| formula | symmetry | case | method | remark | result |
|---|---|---|---|---|---|
| anhydrous calcium sulfate | P41 | 300 K | ML-r2SCAN | - | lattice thermal conductivity without isotope scattering 1.80 W/m·K |
| fcc platinum | - | dilute Ge impurity | ML-r2SCAN | - | solution energy E_sol (elemental solute reference) -0.72 eV |
| Ba8MgZn7Bi16(100) surface | I4/mmm | - | ML-r2SCAN | - | work function 3.56 eV |
| TaN(10-10) (P-62m)/RbNdSe2(0001) interface | - | - | ML-r²SCAN+rVV10 with HSE06 band edges | this method failed a lab check; 4f levels left out | n-type Schottky barrier height 2.23 eV |
| Ca2Sc2UGeO10 | Pbca | - | ML-HSE06 | - | electronic dielectric constant 3.61 |
| 70SnO2·11.1In2O3·18.9ZrO2 glass | - | - | ML-r²SCAN+rVV10 | a learned potential made the glass | Young's modulus (Y) 126 GPa |
| Ca3In2O6 | Pmc21 | - | ML-r2SCAN | - | hole eff. mass 4.0 m0 |
| SrAl2B2O7 | Cmcm | - | ML-r²SCANh | - | electronic dielectric constant 2.57 |
| AcBO3(11-1) surface | P21/m | from the bulk band edges | ML-r2SCAN | - | ionization potential (IP) 5.95 eV |
| Ba7RaGd4O20 | P-1 | - | ML-r2SCAN | - | E_form -2.68 eV atom⁻¹ |
| Ba3NiSn2S8 | P-3m1 | - | ML-r²SCAN+U | - | hole eff. mass 2.08 m0 |
| Ga3IO8 | P2 | - | ML-r2SCAN | - | hole eff. mass 4.8 m0 |
| nickel diarsenate(110) surface | C2/m | from the bulk band edges | ML-HSE06 | - | ionization potential (IP) 8.78 eV |
| Sc22Co3Sb3N17 | P21 | - | ML-r2SCAN | - | unscreened plasma frequency 1.40 eV |
| Mo2Ni3Ir4 | C2/m | - | ML-r2SCAN | - | predicted band gap 0.00 eV |
| MoMnO4 | C2/m | - | ML-r²SCAN+U+rVV10 | - | E_form -2.02 eV atom⁻¹ |